Surrogate-model predictions

When a vanadium(110)/molybdenum trioxide (100) stack is calculated with surrogate r²SCAN+rVV10 (remark: this method failed a lab check: a work of adhesion's change between two substrates), the separation work is 4.15 J m-2. We ran surrogate r²SCAN+rVV10 on cubic tin telluride (100) on tetragonal silver hexafluorotantalate (001) and found that its ideal work of separation (W_sep) is 0.53 J m-2. When cubic hafnium nitride (100) on vacancy-ordered double perovskite cesium zirconium chloride (100) is calculated with surrogate r²SCAN+rVV10 (remark: this method failed a lab check: work of separation), the ideal work of separation (W_sep) is 0.34 J m-2. We ran surrogate r²SCAN+rVV10 on B2 HoHg(110) on CsCl-type PrMg(100) and found that its ideal work of separation (W_sep) is 1.91 J m-2. We ran surrogate r²SCAN+rVV10 on tetragonal MnPd(001) on tetragonal platinum(II) sulfide (112) (remark: this method failed a lab check: work of separation) and found that its ideal work of separation (W_sep) is 2.82 J m-2. We ran surrogate r²SCAN+rVV10 on Pm-3m Cu3Au(110) on R-3 BaSnF6(10-10) (remark: this method failed a lab check: work of separation) and found that its ideal work of separation (W_sep) is 0.42 J m-2. When tetragonal diplatinum silicide (112) on cubic Laves phase NdMg2(111) is calculated with surrogate r²SCAN+rVV10, the ideal work of separation (W_sep) is 3.34 J m-2. When cubic iron(110) on tetragonal tungsten disilicide (001) is calculated with surrogate r²SCAN+rVV10, the ideal work of separation (W_sep) is 4.46 J m-2.